This document contains no calculations or measurements, only machine-learned estimates of what each named method would give. Some random noise has been added.

The predicted interfacial dopant segregation energy for Bi on a host lattice site placed at the Nb3Ga (relaxed from COD 1522559)-on-Si(111) interface (remark: an idealized interface), using surrogate r2SCAN, is -1.3 eV.
With the surrogate r2SCAN functional, the best-site segregation energy for interstitial Na at the buried interface of amorphous Al2Mg2O5-covered Si(001) (remark: an idealized interface; a learned potential made the glass) works out to about -2.8 eV.
The table lists the surrogate r2SCAN segregation energy (minimum dopant energy over interface sites minus its energy within the semiconductor) for interstitial C at the Cd (hcp)/Si(001) interface (remark: an idealized interface) as -1.11 eV.
For reference, the surrogate r2SCAN segregation energy per atom (most stable interface position minus a position inside the semiconductor) for one Hf atom in an interstitial position located at the Si(001)/Zr3Ga2 boundary (remark: an idealized interface) is about -1.2 eV.
At the surrogate r2SCAN level, the energy of segregation (dopant at the optimal interface site minus dopant in the semiconductor) for In occupying one Si site at an interface site in the YRh/Si(111) stack (remark: an idealized interface) is -1.63 eV.
The predicted energy of segregation (dopant at the optimal interface site minus dopant in the semiconductor) for C at an interstitial site at the plane of contact between ZrGe (FeB type) and Si(111) (remark: an idealized interface), using surrogate r2SCAN, is about -2.6 eV.
Note on interstitial Zr at the buried interface of Al (fcc)-covered SiGe(110) (remark: an idealized interface): interface segregation energy (lowest-energy interface site minus semiconductor bulk site) with surrogate r2SCAN is -1.8 eV.
Applied to a single Pd interstitial located at the Si(110)/Er3Si5 (AlB2 type with ordered vacancies) boundary (remark: an idealized interface), surrogate r2SCAN gives the segregation energy (dopant energy at the best interface site minus that inside the semiconductor) as -2.52 eV.
If you need the dopant segregation energy (best interface site relative to the semiconductor interior, negative if the interface is preferred) for the Zr interstitial in the interfacial region of Zr5Si3/Ge(110) (remark: an idealized interface), surrogate r2SCAN gives -2.75 eV.
The short answer is that the surrogate r2SCAN dopant segregation energy for one Mg atom in place of a host Si atom at the buried interface of Pb-covered Si(110) (remark: an idealized interface) is -2.25 eV.
Question: For Na at an interstitial site at an interface site in the ZrVSi (relaxed from COD 9008332)/Si(110) stack (remark: an idealized interface), what is the interfacial dopant segregation energy in surrogate r2SCAN? Answer: -0.39 eV.
With surrogate r2SCAN, the dopant segregation energy for the Au_i defect placed at the NbPtSi-on-Si(001) interface (remark: an idealized interface) is -2.4 eV.
